Estimates, from a fitted model

Columns: ML-estimated band gap [electron volts]; ML-estimated bulk modulus [GPa]; ML-estimated α_L [10⁻⁶/K]
Ba0.05Sr0.95LiH3 (Pm-3m, No. 221): 3.8, 41.8, 22.7
Cs2PtCl5.64Br0.36: 2.1, 12.3, 43.2
Lu7CsTe11: 1.1, 33.5, 13.3
Cs2TlNaF6: 5.5, 35.8, 28.2
Ni0.75Cu0.25H2O2 (P-3m1, No. 164): 3.0, 60, 14.6
Ba2As1.79Sb0.21S5: 2.1, 28.2, 17.1
Cs4MgSi2Se6: 3.0, 18.2, 27.0
CsSn0.15Ge0.85Br3: 2.4, 14.2, 29.7
LiGeN: 2.2, 73, 14.6
Sn0.31Ca0.69Te: 1.4, 37.7, 17.5
Nd3Mg0.475Cd0.025SiS7: 2.7, 68, 11.2
Mg3Sb0.21Bi1.79: 0.15, 40.1, 21.3
SiCdAg2S4: 2.7, 61, 6.7
Hg0.86S0.85Ga0.15P0.14: 1.7, 37.2, 18.1
Pb0.79Sr0.21Se: 0.70, 51, 19.0
BaAg2GeSe2.4O1.6 (I222, No. 23): 1.8, 44.7, 14.6